Neural-network predictions (not calculations).

When NbMnZn (#63) is calculated with ML-DFT (r2SCAN), the C_abs/V of a small sphere in water (700–1350 nm) is 4.16 μm²/μm³.
When ZnGa6Sn (#123) is calculated with ML-DFT (r2SCAN), the C_abs/V of a small sphere in water (700–1350 nm) is 0.699 μm²/μm³.